Estimates, from a fitted model

compound | ML-estimated polycrystalline Young's modulus [GPa]
BaFe2As0.88P1.12 124
Pt0.41Rh0.59 intermetallic 302
Ta0.33Fe0.335Si0.134Al0.201 291
GaClO 53
Zn0.26Hg0.74 intermetallic (space group #194) 27.7
Ag2Te0.95S0.05 35.8
Zr1.4Ni2Sn1.6 intermetallic 182
Mo2PbO6 110
Ag2S0.97Se0.03 28.5
hafnium niobium boride (Hf0.78Nb0.22B2) 542
samarium barium gallium oxide (Sm2BaGa2O7) 185
Ni0.72Rh0.28 intermetallic 228
Ta2SnN 192
molybdenum monocarbide 546
TaNbV (space group Im-3m) 134
MgCuN 165